Predictions of a model fitted to DFT for real and hypothetical materials.

Q: What does ML-DFT-r2SCAN give for Rh2CdGe in P4/mmm?
A: The luminous transmittance of a 10 nm thick film is 27.6 %.

Q: What does ML-DFT-r2SCAN give for Ag8In3 in C2/m?
A: The luminous transmittance of a 10 nm thick film is 29.4 %.

Task: estimate the ML-DFT-r2SCAN result for Zn4Ga8Pd5Rh5 in C2/m.
Answer: luminous transmittance of a 10 nm thick film 30.6 %

Task: estimate the ML-DFT-r2SCAN result for Hf4Ge4MoRh3 in P21/m.
Answer: luminous transmittance of a 10 nm thick film 21.1 %

Task: estimate the ML-DFT-r2SCAN result for Hf3TiNb4Fe12Ni4 in Cm.
Answer: luminous transmittance of a 10 nm thick film 17.4 %

Task: estimate the ML-DFT-r2SCAN result for Zn4Sc3NbN8 in R-3m.
Answer: luminous transmittance of a 10 nm thick film 67.0 %

Q: What does ML-DFT-r2SCAN give for Sr5V18As2Pt3Au4 in Pm-3m?
A: The luminous transmittance of a 10 nm thick film is 21.7 %.

Task: estimate the ML-DFT-r2SCAN result for La3InGe in R-3c.
Answer: luminous transmittance of a 10 nm thick film 26.6 %